These calculated values have been blurred a little, so none is exact

monoclinic HfO2 (P21/c), Sn_Hf-Ti_Hf complex
functional: approximate HSE06
reaction energy gain for Sn_Hf(0) + Ti_Hf(+1) → Sn_Hf–Ti_Hf(+1): 0.09 eV

wurtzite GaN, In replacing a Ga atom paired with a H_i interstitial
functional: approximate HSE06
binding energy (Fermi level at the valence band's top): -0.03 eV